Machine-learning estimates, not calculations

Task: estimate the ML-estimated r2SCAN+rVV10 result for Zn(0001) on scheelite-type PbWO4(101) (remark: this method failed a lab check: a work of adhesion's change between two substrates).
Answer: work of separation (WoS) 0.45 J/m2

Q: What does ML-estimated r2SCAN+rVV10 give for a VRh3(100)/HfSe3(001) stack (remark: this method failed a lab check: work of separation)?
A: The work of interfacial separation is 1.99 J/m2.

Task: estimate the ML-estimated r2SCAN+rVV10 result for a ferroelectric orthorhombic HfO2(110)/MgTe2(110) stack.
Answer: work of interfacial separation 1.02 J/m2

Task: estimate the ML-estimated r2SCAN+rVV10 result for a HfRu(100)/VRh3(100) stack.
Answer: work of interfacial separation 5.1 J/m2

Q: What does ML-estimated r2SCAN+rVV10 give for R-3m B6O(10-11) on C2/c CaAl4O7(100)?
A: The work of interfacial separation is 1.57 J/m2.

Task: estimate the ML-estimated r2SCAN+rVV10 result for a Mo3Al2C(110)/perovskite CaSnO3(100) stack (remark: this method failed a lab check: work of separation).
Answer: work of interfacial separation 2.89 J/m2

Q: What does ML-estimated r2SCAN+rVV10 give for a TaC(100)/Ru2Si(001) stack?
A: The work of interfacial separation is 2.87 J/m2.

Task: estimate the ML-estimated r2SCAN+rVV10 result for a hexagonal NbN(10-11)/Nb2C(201) stack.
Answer: work of interfacial separation 4.75 J/m2

Q: What does ML-estimated r2SCAN+rVV10 give for a HfB2(10-11)/Si2CN4(100) stack (remark: this method failed a lab check: work of separation)?
A: The work of interfacial separation is 2.11 J/m2.

Q: What does ML-estimated r2SCAN+rVV10 give for an Ag(111)/LiTl(110) stack?
A: The work of interfacial separation is 1.5 J/m2.

Task: estimate the ML-estimated r2SCAN+rVV10 result for La(111) on TaN-ended Ta2N(10−11) (ε-Fe2N structure) (remark: this method has passed no lab check, and failed one on pairs that react).
Answer: work of separation (WoS) 2.69 J/m2

Task: estimate the ML-estimated r2SCAN+rVV10 result for a Li(110)/CaBr2(110) stack (remark: this method failed a lab check: work of separation).
Answer: work of interfacial separation 0.42 J/m2

Task: estimate the ML-estimated r2SCAN+rVV10 result for a TiSi2(010) [Fddd]/Pt(111) stack.
Answer: work of interfacial separation 4.95 J/m2

Task: estimate the ML-estimated r2SCAN+rVV10 result for TiAl(101) on FeB-type ZrSi(111) (remark: this method has passed no lab check, and failed one on pairs that react).
Answer: work of separation (WoS) 2.78 J/m2

Q: What does ML-estimated r2SCAN+rVV10 give for Fm-3m Ir(111) on R-3m RbTmO2(0001) (remark: this method failed a lab check: work of separation)?
A: The work of interfacial separation is 0.55 J/m2.

Task: estimate the ML-estimated r2SCAN+rVV10 result for a Pb(111)/V3Ge(111) stack.
Answer: work of interfacial separation 2.37 J/m2

Task: estimate the ML-estimated r2SCAN+rVV10 result for a NbB2(11-20)/LaZn5(10-10) stack.
Answer: work of interfacial separation 3.19 J/m2

Q: What does ML-estimated r2SCAN+rVV10 give for a cubic GaN(111)A/KLaO2(0001) stack?
A: The work of interfacial separation is 0.73 J/m2.

Q: What does ML-estimated r2SCAN+rVV10 give for a cubic CuI(100)/CoAl2O4(100) stack?
A: The work of interfacial separation is 1.01 J/m2.

Task: estimate the ML-estimated r2SCAN+rVV10 result for Fm-3m CoSi2(110) on P-6m2 NbN(10-10).
Answer: work of interfacial separation 2.56 J/m2

Q: What does ML-estimated r2SCAN+rVV10 give for P213 PtAl(110) on F-43m AlSb(110) (remark: this method failed a lab check: work of separation)?
A: The work of interfacial separation is 1.82 J/m2.

Q: What does ML-estimated r2SCAN+rVV10 give for Fm-3m Cs2PbCl6(100) on Fm-3m NaI(100)?
A: The work of interfacial separation is 0.11 J/m2.

Task: estimate the ML-estimated r2SCAN+rVV10 result for a Lu(0001)/Fe3O4(111) stack.
Answer: work of interfacial separation 3.57 J/m2

Q: What does ML-estimated r2SCAN+rVV10 give for a ZrW2(111)/ScRh3(111) stack?
A: The work of interfacial separation is 5.35 J/m2.